* triclinic Rb₄UO₅ in #2: ML-r2SCAN meta-GGA highest LO frequency of the IR-active modes 653 cm^-1
* tetragonal ErAgO₂ in #113: ML-r2SCAN+rVV10 and r2SCAN highest LO frequency of the IR-active modes 621 cm^-1
* monoclinic PbGeS₄ in #14: ML-r2SCAN+rVV10 and r2SCAN highest LO frequency of the IR-active modes 456 cm^-1
* C16H16N6 in P21/c: ML-r2SCAN and r2SCAN+rVV10 highest LO frequency of the IR-active modes 3383 cm^-1
* CdTa2F12 in P-1: ML-r2SCAN+rVV10 and HSE06 highest LO frequency of the IR-active modes 733 cm^-1
* BaLi2GeSeS3 in P1: ML-r2SCAN and r2SCAN+rVV10 highest LO frequency of the IR-active modes 452 cm^-1
* orthorhombic AgMnVO₄ in #74: ML-PBEsol+U highest LO frequency of the IR-active modes 843 cm^-1
* Ca15Mg3Be2SiO22 in R-3m: ML-r2SCAN meta-GGA highest LO frequency of the IR-active modes 820 cm^-1
* RbSnI3 in Fdd2: ML-r2SCAN and r2SCAN+rVV10 highest LO frequency of the IR-active modes 145 cm^-1
* tetragonal KNaS in #129: ML-r2SCAN+rVV10 and r2SCAN highest LO frequency of the IR-active modes 292 cm^-1
* orthorhombic Ca₄Mn₂GaSiO₁₂ in #26: ML-r2SCAN+U and HSE06 highest LO frequency of the IR-active modes 997 cm^-1
* hexagonal Ba₃AsN in #194: ML-r2SCAN and r2SCAN+rVV10 highest LO frequency of the IR-active modes 425 cm^-1
* monoclinic CaLaZnNbO₆ in #8: ML-r2SCAN meta-GGA highest LO frequency of the IR-active modes 768 cm^-1
* rhombohedral Bi₄Te₃S₃ in #160: ML-r2SCAN+rVV10 and r2SCAN highest LO frequency of the IR-active modes 236 cm^-1
* BeMgZnTe3 in P21/m: ML-r2SCAN and r2SCAN+rVV10 highest LO frequency of the IR-active modes 472 cm^-1
* Pb2Si4O11 in P-1: ML-r2SCAN+U and HSE06 highest LO frequency of the IR-active modes 1229 cm^-1
* Cu2GeO3 in Cmc21: ML-r2SCAN meta-GGA highest LO frequency of the IR-active modes 860 cm^-1
* monoclinic Pr₂MnTiO₆ in #14: ML-r2SCAN+U and HSE06 highest LO frequency of the IR-active modes 678 cm^-1
* monoclinic Cs₄Ba₆W₂Cl₆O₁₁ in #8: ML-r2SCAN+rVV10 and r2SCAN highest LO frequency of the IR-active modes 777 cm^-1
* tetragonal Rb₂Al₂Ge₃O₁₀ in #136: ML-r2SCAN meta-GGA highest LO frequency of the IR-active modes 988 cm^-1
* rhombohedral Mg₄BaS₅ in #160: ML-r2SCAN meta-GGA highest LO frequency of the IR-active modes 440 cm^-1
* BiGa(BO3)2 in C2: ML-r2SCAN meta-GGA highest LO frequency of the IR-active modes 1471 cm^-1
* monoclinic Mn₃In₂F₈ in #12: ML-r2SCAN+U+rVV10 and HSE06 highest LO frequency of the IR-active modes 444 cm^-1
* triclinic ZnTa₄O₁₀ in #1: ML-r2SCAN meta-GGA highest LO frequency of the IR-active modes 891 cm^-1
* trigonal Ca₂TeSe in #156: ML-r2SCAN and r2SCAN+rVV10 highest LO frequency of the IR-active modes 257 cm^-1
* Cd2TeSe in P3m1: ML-r2SCAN and r2SCAN+rVV10 highest LO frequency of the IR-active modes 191 cm^-1
* rhombohedral Cr₂SiO₄ in #148: ML-r2SCAN+U and HSE06 highest LO frequency of the IR-active modes 1007 cm^-1
* TaTi2GaNi3Sn2 in P63mc: ML-r2SCAN meta-GGA highest LO frequency of the IR-active modes 305 cm^-1
* SrBi2O4 in I41/a: ML-r2SCAN meta-GGA highest LO frequency of the IR-active modes 617 cm^-1
* RaSb2F12 in C2: ML-r2SCAN+rVV10 and r2SCAN highest LO frequency of the IR-active modes 703 cm^-1
* trigonal Ra₉Ca₂Ta₆NiO₂₇ in #164: ML-r2SCAN meta-GGA highest LO frequency of the IR-active modes 796 cm^-1
* triclinic Ca₂CoRuO₆ in #2: ML-r2SCAN+U and HSE06 highest LO frequency of the IR-active modes 745 cm^-1